These notes report only estimates from a machine-learned model of what the named methods would give, not calculations or measurements. Some random noise has been added.

With surrogate HSE06, the interstitial binding energy (relative to the existing neutral cluster and a distant neutral interstitial, positive if bound) for interstitial Cl added to a vacancy whose nearest neighbours include four B in Si (silicon) is 5.0 eV.
As for an interstitial Mn atom sitting between the HfGe2 film and the Si(001) surface (remark: an idealized interface), the minimum segregation energy (interface minus semiconductor interior, at the most favourable site) with surrogate r²SCAN comes out at -2.19 eV.
This section concerns the S adatom with one H atom adsorbed on the sheet as its nearest neighbour in MoTe2 monolayer, whose complex binding energy (sum of the two neutral formation energies minus that of the neutral pair) in surrogate HSE06 is 1.8 eV.
Turning to the Ni(111)/ZrO2(100) (polar orthorhombic hafnia structure) interface after the addition of 1.0e15 Al atoms per square centimetre (remark: not checked against measurements), the surrogate r²SCAN relaxed work of separation (cost per unit area of detaching the film, with the impurity on the more favourable face) amounts to 1.85 J/m².
Q: What is the surrogate HSE06 complex binding energy (neutral pair from neutral constituents, > 0 is attractive) for the N–C complex (N_P–C_P) in zinc-blende GaP? A: 0.03 eV.
Next is interstitial Mn next to interstitial Ta in zinc-blende SiGe (F-43m, an ordered alloy), where surrogate HSE06 puts the pairing energy for neutral pair from neutral constituents (isolated defects minus complex) at 0.9 eV.
Result for Ag(111) on TiN(110) (rock salt structure) with 9.2 atoms of B per square nanometre trapped beneath the film (remark: this method has passed no lab check, and failed one on pairs that react), surrogate r2SCAN+rVV10 level, work of separation: about 2.2 J/m².
Estimated relaxed adhesion energy (work per area to split the interface, minimized over which surface keeps the impurity) for an overlayer of Ir(111) on ZnO(10-10) (wurtzite structure) with 3.0 atoms of C per square nanometre at the buried interface (remark: not checked against measurements) (surrogate r²SCAN): 1.56 J/m².
Our surrogate HSE06 estimate of the complex binding energy (energy released on pairing) for neutral pair from neutral constituents for the Cd–vacancy pair (V_Ge–Cd_Ge) in Ge is 1.92 eV.
For the Cd(0001)/ZrC(001) (rock salt structure) stack with P at a coverage of 0.60 ML between the layers (remark: not checked against measurements), the surrogate r²SCAN work of separation (relaxed separated slabs minus the joined interface, per unit area, with the impurity on its preferred side) is 0.09 J/m².
For the relaxed separation work (lower of the values for leaving the impurity on the film or on the substrate) for Pt(111) on Ni2B(101) (CuAl2 structure) with 13.6 Cl atoms per square nanometre where the two meet (remark: this method has passed no lab check, and failed one on pairs that react), the surrogate r2SCAN+rVV10 value is 1.9 J/m².
Checked the surrogate r²SCAN energy of segregation (dopant at the optimal interface site minus dopant in the semiconductor) for a single H interstitial at the junction of Zr6FeAl2 (relaxed from COD 8104156) and Si(001) (remark: an idealized interface) and got -1.8 eV.
We consider interstitial vanadium at the boundary between Ge(110) and a film of Nb3Ge (remark: an idealized interface), for which the surrogate r²SCAN segregation energy per dopant atom is -4.4 eV.
For the dopant-decorated vacancy Zn3V in Si with interstitial Nb attached, we find the surrogate HSE06 interstitial trapping energy (energy before capture minus energy after, neutral charge states throughout) to be 1.9 eV.
According to surrogate HSE06, the pair binding energy (positive means attraction) for neutral pair from neutral constituents for a vacancy of Zn next to Si on Zn's site in zinc-blende ZnSe (F-43m) equals 3.7 eV.
At the surrogate HSE06 level, the binding energy of the complex (neutral pair from neutral constituents, positive means attraction) for a nearest-neighbor Na_i–Li_Ge pair in zinc-blende Si0.5Ge0.5 (compositionally ordered alloy) is 2.0 eV.
We consider the nearest-neighbour pair of As at a site normally held by S and an added Mo atom on top of the layer in WS2 monolayer, for which the surrogate HSE06 binding energy (separated minus paired, all defects neutral) is 1.8 eV.
For Bi on the Si sublattice at the Si(001) face beneath a layer of CuTe (remark: an idealized interface), the segregation energy (dopant energy at the best interface site minus that inside the semiconductor) at the surrogate r²SCAN level of theory is about -1.62 eV.
